Estimated by a model fitted to DFT

ML-estimated r²SCAN+rVV10 gives an ErMg(100)/InN(11-20) junction (remark: this method failed a lab check: work of separation) a work of separation of 3.3 J/m².
ML-estimated r²SCAN+rVV10 gives a Pt3Si(110)/BaCO3(001) junction (remark: this method failed a lab check: work of separation) a work of separation of 0.5 J/m².
ML-estimated r²SCAN+rVV10 predicts that Rh(111) bonded to SiC(10−10) (4H structure) (remark: this method failed its lab check) has a work of separation of 3.8 J/m².
ML-estimated r²SCAN+rVV10 predicts that an AuZn(100)/LaSF(101) junction (remark: this method failed a lab check: work of separation) has a work of separation of 1 J/m².
ML-estimated r²SCAN+rVV10 predicts that a Ti5Si4(001)/PdS(001) junction (remark: this method failed a lab check: work of separation) has a work of separation of 3.6 J/m².
ML-estimated r²SCAN+rVV10 gives Ru(0001) bonded to YTaO4(−111) (M′-fergusonite structure) (remark: this method failed a lab check: a work of adhesion's change between two substrates) a work of separation of 1.2 J/m².
ML-estimated r²SCAN+rVV10 gives a MoP(10-11)/HfB2(10-11) junction a work of separation of 5 J/m².
ML-estimated r²SCAN+rVV10 gives Y(0001) bonded to KTaO3(110) (cubic perovskite structure) (remark: this method failed a lab check: a work of adhesion's change between two substrates) a work of separation of 2.4 J/m².